Properties predicted by machine learning (not calculations).

With ML-r2SCAN with HSE06's shift, we obtain for amorphous Zr69Sc31 oxynitride with 8% N (remark: a learned potential made the glass; this method failed a lab check) an estimated Tauc gap of 4.12 eV.
With ML-r2SCAN+rVV10, we obtain for Ba<sub>4</sub>Sb<sub>2</sub>F (space group R-3m, No. 166) a formation energy per atom of -1.73 eV atom⁻¹.